Predictions of a model fitted to DFT for real and hypothetical materials:

[ML-DFT (r2SCAN)] SnCr₂Y₅Se₇ (space group Cmmm, No. 65): 66 component of the elastic stiffness tensor in Voigt notation = 30.1 GPa
[ML-DFT (r2SCAN)] RhAl₃Pd₂ (space group P4/mmm, No. 123): 66 component of the elastic stiffness tensor in Voigt notation = 97.1 GPa
[ML-r2SCAN+rVV10] AuLaSrTe₂Se (space group Cmcm, No. 63): 66 component of the elastic stiffness tensor in Voigt notation = 30.2 GPa
[ML-r2SCAN+U] NiZnP₂O₇ (space group P-1, No. 2): 66 component of the elastic stiffness tensor in Voigt notation = 61.2 GPa
[ML-DFT (r2SCAN)] InAuCaGe₂ (space group I4mm, No. 107): 66 component of the elastic stiffness tensor in Voigt notation = 15.7 GPa
[ML-DFT (r2SCAN)] W₃Nd₂O₁₂ (space group Pbcn, No. 60): 66 component of the elastic stiffness tensor in Voigt notation = 14.5 GPa
[ML-r2SCAN+U] Ce3CCl5 (space group C2/c): 66 component of the elastic stiffness tensor in Voigt notation = 15.3 GPa
[ML-r2SCAN+rVV10] Pb2CuCrO6 (space group P-1): 66 component of the elastic stiffness tensor in Voigt notation = 35.6 GPa
[ML-DFT (r2SCAN)] Pd₃Cu₁₂Ga₂Zn (space group C2/m, No. 12): 66 component of the elastic stiffness tensor in Voigt notation = 73.3 GPa
[ML-DFT (r2SCAN)] GaYTi (space group I4mm, No. 107): 66 component of the elastic stiffness tensor in Voigt notation = 64.4 GPa
[ML-DFT (r2SCAN)] V₂LaYO₈ (space group I-4m2, No. 119): 66 component of the elastic stiffness tensor in Voigt notation = 11.2 GPa
[ML-r2SCAN+U] NiIrO4 (space group I41md): 66 component of the elastic stiffness tensor in Voigt notation = 23.4 GPa
[ML-DFT (r2SCAN)] ordered Ba₁.₅Ca₁.₅Mg₃ScFe (space group I-4, No. 82): 66 component of the elastic stiffness tensor in Voigt notation = 14.9 GPa
[ML-DFT (r2SCAN)] La₅Si₆ (space group P2₁2₁2, No. 18): 66 component of the elastic stiffness tensor in Voigt notation = 47.1 GPa
[ML-r2SCAN+U] Rb2VF5 (space group P4/mmm): 66 component of the elastic stiffness tensor in Voigt notation = 12.7 GPa
[ML-DFT (r2SCAN)] GaCoMnCa (space group Cmc2₁, No. 36): 66 component of the elastic stiffness tensor in Voigt notation = 33.2 GPa
[ML-DFT (r2SCAN)] PtIr₄B₃ (space group Pmmm, No. 47): 66 component of the elastic stiffness tensor in Voigt notation = 131.0 GPa
[ML-DFT (r2SCAN)] Hf2NiPt (space group P21/m): 66 component of the elastic stiffness tensor in Voigt notation = 85.3 GPa
[ML-DFT (r2SCAN)] AgPt₃La₂Ge₄ (space group P-4m2, No. 115): 66 component of the elastic stiffness tensor in Voigt notation = 32.2 GPa
[ML-DFT (r2SCAN)] Sn₃PdSr (space group I4mm, No. 107): 66 component of the elastic stiffness tensor in Voigt notation = 23.1 GPa
[ML-DFT (r2SCAN)] V₂TiCaO₈ (space group C2/m, No. 12): 66 component of the elastic stiffness tensor in Voigt notation = 42.8 GPa
[ML-r2SCAN+rVV10] Zr₆Te₅ (space group C2/m, No. 12): 66 component of the elastic stiffness tensor in Voigt notation = 48.6 GPa
[ML-DFT (r2SCAN)] U2AlCu6Ge5Mo3 (space group Pmm2): 66 component of the elastic stiffness tensor in Voigt notation = 81.0 GPa
[ML-DFT (r2SCAN)] PtRhSrSi (space group Cmcm, No. 63): 66 component of the elastic stiffness tensor in Voigt notation = 49.0 GPa